- a-Ge-Mg-Si-O (cation ratio Ge:Mg:Si = 69:21:10): ML-r2SCAN with HSE06's shift (remark: a learned potential made the glass; this method failed a lab check) optical constant n at 633 nm 1.683
- amorphous Si33Ge25Te21Y21 oxide: ML-r2SCAN with HSE06's shift (remark: a learned potential made the glass; this method failed a lab check) optical constant n at 633 nm 1.781
- amorphous Si25.1La5.8Ca4Na1.5O63.6: ML-r2SCAN with HSE06's shift (remark: a learned potential made the glass; this method failed a lab check) optical constant n at 633 nm 1.620
- amorphous copper-silicon-oxygen-hydrogen (6 at.% Cu, 61 at.% Si, 4 at.% O and 29 at.% H, ρ = 1.809 g/cm³): ML-r2SCAN with HSE06's shift (remark: a learned potential made the glass; this method failed a lab check) optical constant n at 633 nm 3.12
- amorphous Mo40Nb37Ti23 oxynitride with 57% N: ML-r2SCAN with HSE06's shift (remark: a learned potential made the glass; this method failed a lab check) optical constant n at 633 nm 2.651
- a-Bi-Sc-K-P-O (cation ratio Bi:Sc:K:P = 38:29:27:6): ML-r2SCAN with HSE06's shift (remark: a learned potential made the glass; this method failed a lab check) optical constant n at 633 nm 2.049
- amorphous Pb23.8Nb9.5Hf6.3O60.3: ML-r2SCAN with HSE06's shift (remark: a learned potential made the glass; this method failed a lab check) optical constant n at 633 nm 2.266
- amorphous Y30.1Sr12.3O57.5: ML-r2SCAN with HSE06's shift (remark: a learned potential made the glass; this method failed a lab check) optical constant n at 633 nm 1.933